ErFLiO4P (P-1), evaluated at temperature T = 300 K
functional: ML-DFT (r2SCAN)
isotopically pure lattice thermal conductivity: 3 W/(m K)

Bi2Te3 (R-3m), Ga-on-Bi substitution (GaBi), at the chemical potential limit most favorable to the defect
functional: ML-r²SCAN+rVV10 with HSE06 band edges
remark: further charges may be stable
formation energy with Fermi level in mid gap: 0.4 eV

a-SiLaOxNy (Si:La = 69:31, O:N = 91:9)
functional: ML-DFT (r2SCAN)
remark: a learned potential made the glass
predicted gap with tail states: 3.9 eV

MgPd5Zr4 (P4/mmm)
functional: ML-DFT (r2SCAN)
shear modulus: 32 GPa

Cr3Si on top of ZnO(000-1)
functional: ML-DFT (r2SCAN)
interface energy: 0.7 J/m²

C15H12N4O4 (P-1)
functional: ML-DFT (r2SCAN)
static dielectric constant: 4.4

TiS2–ML MoTe2 interface
functional: ML-r²SCAN+rVV10 with HSE06 band edges
remark: this method failed a lab check
electron barrier: 1.4 eV

SrCuTeF (P4/nmm), Pd on Sr's site
functional: ML-hybrid DFT (HSE06)
remark: further charges may be stable
transition level above valence band (0/-1): 0.3 eV